ML-r2SCAN gives F6MgPb (space group R-3, rhombohedral) a Young's modulus of 58 GPa.
ML-r2SCAN+U predicts that BaNi2O6Te (space group R3, rhombohedral) has a hole mass (in the ab plane) of 7.4 m_e.
ML-r2SCAN+rVV10 gives Sr2ZnBi2 (space group Cmc21) a sunlight absorbed by an opaque piece of 59.1 %.
ML-r2SCAN predicts that GaRh28Sn16Ti7Y6 (space group P-4m2, tetragonal) has a resistivity times mean free path along best axis of 15.3 ×10⁻¹⁶ Ω m².
ML-r2SCAN gives Ca6Mg7F26 (space group P6522) a vibrational free energy (1000 K) of -249 meV/atom.
ML-r2SCAN gives La3Al10Ga3Fe6Si3Ag2 (space group P4/nmm) a resistivity times mean free path along best axis of 25.2 ×10⁻¹⁶ Ω m².
ML-r2SCAN+rVV10 and r2SCAN predicts that Al2S3TeZn (space group P1, triclinic) has a highest polar longitudinal frequency of 481 cm-1.
ML-HSEsol gives EuHg7S8Se8Zn8 (space group R3m, rhombohedral) a largest atomic moment of 6.8 μB.
ML-r2SCAN shifted to the HSE06 gap predicts that BaCaGeO4 (space group P212121, orthorhombic) has a predicted onset above band gap of 0.188 eV.
ML-r2SCAN+rVV10 predicts that AgFeSe4Si (space group I-4, tetragonal) has a Young's modulus of 38.4 GPa.
ML-r2SCAN predicts that In2La3Ni4Si2 (space group Immm, orthorhombic) has an interband ε2 (0.75 eV) of 42.2.
ML-r2SCAN gives the CdLi2S4Sn (121) surface (space group P2, monoclinic) a filled surface states above valence top of 0.323 eV.